Crystal & Symmetry & Theory & Ranganathan–Ostoja-Starzewski anisotropy index \\
\hline
L12 Rh3Ti & - & ML-r²SCAN & 0.60 \\
Y-Ga-Be compound YGa2Be4 & I4/mmm, #139 & ML-r²SCAN & 0.40 \\
Zr3Al2SiN & Fd-3m & ML-r²SCAN & 0.041 \\
RuCa2GeSi2 & Fmmm, #69 & ML-r²SCAN & 0.67 \\
Sr2PdAu3Sn4 & P-4m2 & ML-r²SCAN & 0.30 \\
HgSiTe & P3m1, #156 & ML-r2SCAN+rVV10 & 6.4 \\
Ba-Ga-Cu-Ag compound BaGa4Cu3Ag10 & P4/mmm, #123 & ML-r²SCAN & 1.62 \\
PtIrSn2Cu2GaSr & I4/mmm, #139 & ML-r²SCAN & 0.73 \\
PtSi3 (platinum silicide) & P6_3/mmc, #194 & ML-r²SCAN & 1.04 \\
Nb-W-Pt compound NbWPt6 & P-6m2, #187 & ML-r²SCAN & 0.269 \\
MnZn6In2 & C2/m & ML-r²SCAN & 1.78 \\
Ru2AgGe (ruthenium silver germanide) & Fm-3m, #225 & ML-r²SCAN & 0.85 \\